Estimated by a model fitted to DFT

ML-estimated HSE06 predicts that a C interstitial paired with a K interstitial in o-HfO2 (Pca21) (remark: shallow levels aren't counted) has a -1/-3 charge-state transition energy above the VBM of 5.78 eV. estimated HSE06 predicts that the Mg_Si-Zn_Si pair in α-quartz SiO2 (remark: shallow levels aren't counted) has a ε(-2/-3) − E_V of 4.51 eV. ML-predicted HSE06 predicts that the nearest-neighbour configuration of Te occupying one Si site and interstitial Li in 4H-SiC (remark: shallow levels aren't counted) has a E(+3/+1) − E_VBM of 1.51 eV.